None of the values below was calculated or measured; each is a machine-learned estimate of what the named method would yield. Some random noise has been added.

The ML-predicted r²SCAN data give the relaxed work of separation (cost per unit area of detaching the film, with the impurity on the more favourable face) for the Rh(111)/antifluorite-structured Li$_2$O(111) boundary decorated with 7.4e14 atoms/cm² of Cl (remark: not checked against measurements) as 0.4 J/m2.
Checked the ML-predicted r2SCAN+rVV10 separation energy per unit area (after relaxation, impurity kept on the side that minimizes the energy) for an interface holding O at 4.5 atoms per nm² between Cu(111) and Sr-terminated orthorhombic perovskite-structured SrZrO$_3$(101) (remark: this method failed a lab check: a work of adhesion's change between two substrates) and got 1.4 J/m2.
[ML-predicted r²SCAN] The work of separation (relaxed, with the impurity staying on whichever surface gives the lower energy) for Au(001) on tugarinovite-structured MoO$_2$(010) with C at a dose of 1.1e15 cm^-2 trapped beneath the film (remark: not checked against measurements) is 0.1 J/m2.
Using ML-predicted r²SCAN, we find that the relaxed work of separation (cost per unit area of detaching the film, with the impurity on the more favourable face) for TiN(001)/fluorite-structured ThO$_2$(110) with C impurities at 9.8e14 cm⁻² between film and substrate (remark: not checked against measurements) is 0.75 J/m2.
At the ML-predicted r2SCAN+rVV10 level, the relaxed work of adhesion for a layer of TiAl(101) on a substrate of ZrO2-terminated cubic perovskite-structured BaZrO$_3$(001) with 1.1e15 S atoms per square centimetre sandwiched between them (remark: this method failed a lab check: a work of adhesion's change between two substrates) is 0.45 J/m2.
Checked the ML-predicted r²SCAN relaxed separation energy per unit area for Cu(111) bonded to rhombohedral trifluoride-structured AlF$_3$(01-12) with 4.2e14 P atoms per square centimetre in between (remark: not checked against measurements) and got about 0.5 J/m2.
We report the ML-predicted r2SCAN+rVV10 relaxed work of adhesion for a film of TiAl(101) on HfO$_2$(210) (polar orthorhombic hafnia type) with H at 0.19 monolayer coverage at the interface (remark: this method failed a lab check: a work of adhesion's change between two substrates) as 1.8 J/m2.
Within the ML-predicted r²SCAN approximation, the relaxed separation energy per unit area for the interface between RuAl(110) and Si$_3$N$_4$(10-10) (β-silicon nitride type) containing 9.1e14 atoms/cm² of Al (remark: not checked against measurements) takes the value 2.1 J/m2.
Density functional theory with ML-predicted r²SCAN puts the film-substrate work of separation (including relaxation, with the impurity remaining on the surface where it is more stable) for RuAl(110) deposited over a sheet density of 5.9e14 P atoms per cm² on Re-terminated rhenium diboride-structured ReB$_2$(0001) (remark: not checked against measurements) at about 2.68 J/m2.
ML-predicted r²SCAN film-substrate work of separation (including relaxation, with the impurity remaining on the surface where it is more stable) for monoclinic tungsten trioxide-structured WO$_3$(001) covered first with N at a dose of 9.2e14 cm^-2 and then with Fe(110) (remark: not checked against measurements): 0.3 J/m2.
Based on ML-predicted r2SCAN+rVV10, the relaxed work of separation (impurity left on the energetically preferred surface) for TiN(001)/fluorite-structured ThO$_2$(110) with O at an areal density of 12.1 nm^-2 between film and substrate (remark: this method failed a lab check: a work of adhesion's change between two substrates) is estimated at 0.4 J/m2.
The ML-predicted r2SCAN+rVV10 value of the relaxed adhesion energy (work per area to split the interface, minimized over which surface keeps the impurity) for Ag(001) deposited over 1.00 ML of Cl on molybdenum disilicide-structured WSi$_2$(001) (remark: this method has passed no lab check, and failed one on pairs that react) is 1.4 J/m2.
The ML-predicted r²SCAN value of the interfacial work of separation for a film of Sn(100) on zircon-structured ZrSiO$_4$(101) with a sheet density of 5.7e14 N atoms per cm² at the interface (remark: not checked against measurements) is 1.2 J/m2.
Note that the ML-predicted r²SCAN impurity-modified work of separation for Zr-terminated orthorhombic perovskite-structured CaZrO$_3$(010) coated with Nb(110), with H at an areal density of 13.3 nm^-2 at the boundary (remark: not checked against measurements) is about 0.9 J/m2.
Method: ML-predicted r2SCAN+rVV10; property: relaxed work of separation; structure: the W(110)/Fe2P-structured Pd$_2$Si(0001) interface with Si at 1.4 atoms per nm² (remark: this method has passed no lab check, and failed one on pairs that react); value: 4.1 J/m2.
If you need the interfacial work of separation for a layer of Au(001) on a substrate of rutile-structured OsO$_2$(110) with 0.56 ML of P sandwiched between them (remark: this method has passed no lab check, and failed one on pairs that react), ML-predicted r2SCAN+rVV10 gives 1.75 J/m2.
Entry for the Cu(111)/cuprite-structured Cu$_2$O(111) interface after the addition of S at an areal density of 11.8 nm^-2 (remark: this method failed a lab check: a work of adhesion's change between two substrates): ML-predicted r2SCAN+rVV10 relaxed work of adhesion = 1.04 J/m2.
In this work, the work of separation (relaxed, with the impurity staying on whichever surface gives the lower energy) for TiN(001) bonded to CrB-structured VB(111) with an amount of N equivalent to 0.54 ML in between (remark: this method has passed no lab check, and failed one on pairs that react) at the ML-predicted r2SCAN+rVV10 level is 0.8 J/m2.
